Estimates, from a fitted model

Columns: ML-estimated index of refraction; ML-estimated E_g [electronvolts]
C0.94N0.06: 2.4, 1.76
FeNaCs3Cl6: 1.6, 3.24
Li2In2CuSi7O19: 1.6, 4.02
LaP0.25V0.75O4: 2.0, 3.48
S0.552Cd0.273Ba0.1312Cu0.0437F2: 1.4, 3.55
LaGdO3: 2.1, 5.60
ZrCs2I5Br: 2.1, 2.30
YCsSe2O8: 1.6, 4.94